Properties predicted by machine learning for real and hypothetical materials.

Zr6Si2BC [P3]; ML-r²SCAN; imaginary dielectric function ε_2 (interband only) at 5 eV 10
VFeTi14 [Cmmm]; ML-r²SCAN; hyperbolic window width 0.00 eV